A fitted model's guesses for possibly hypothetical materials (not first-principles results).

ML-HSE06 run on Ga8TeSe7 in P-3m1 finished: ε_inf = 6.90
ML-HSE06 run on La3FeWO6S3 in P6_3/m finished: ε_inf = 6.28
ML-r²SCAN and r²SCAN+rVV10 run on C6H4BF3O2 in P-1 finished: ε_inf = 2.65
ML-r²SCAN+U and HSE06 run on CrPO4 in Imma finished: ε_inf = 3.24
ML-HSE06 run on Sr2ScGaO5 in Ima2 finished: ε_inf = 3.49
ML-r²SCANh run on In2Ge2O7 in C2/m finished: ε_inf = 3.44
ML-r²SCAN0 run on Ba2SiO4 in I4/mmm finished: ε_inf = 3.52
ML-r²SCAN+U and HSE06 run on Lu2Cu6In3GaO12 in P-31m finished: ε_inf = 4.46